Zn₀.₆₈₇₅Mg₀.₃₁₂₅Se/Zn₀.₈₁₂₅Mg₀.₁₈₇₅Se interface grown on Zn₀.₇₅Cd₀.₂₅Se(001)
functional: ML-HSE06 + SOC
remark: this method failed a lab check
hole barrier from the first layer into the second: -0.12 eV

CsNaGa₂H₈ (R3̄m)
functional: ML-DFT-r2SCAN
hole mass: 2.32 m_e